BP(001)–MgIr2 interface by ML-r2SCAN with HSE06 band edges (remark: this method failed a lab check) => electron barrier 1.2 eV
AlP(001)–TiNi3 interface by ML-r2SCAN with HSE06 band edges (remark: this method failed a lab check) => electron barrier 0.7 eV
GaN(0001)–Mg2Au interface by ML-r2SCAN with HSE06 band edges (remark: this method failed a lab check) => electron barrier 1.1 eV
CaMg2 on GaAs(001) by ML-r2SCAN with HSE06 band edges (remark: this method failed a lab check) => electron barrier 0.2 eV
InGaP2(001)–PtIn2 interface by ML-r2SCAN with HSE06 band edges (remark: this method failed a lab check) => electron barrier 1.0 eV
6H-SiC(0001)–TaSn2 interface by ML-r2SCAN with HSE06 band edges (remark: this method failed a lab check) => electron barrier 0.7 eV
GaN(000-1)–TiFe2Ga interface by ML-r2SCAN with HSE06 band edges (remark: this method failed a lab check) => electron barrier 0.6 eV
InAlP2(001)–GdSi2 interface by ML-r2SCAN with HSE06 band edges (remark: this method failed a lab check; 4f levels left out) => electron barrier 1.0 eV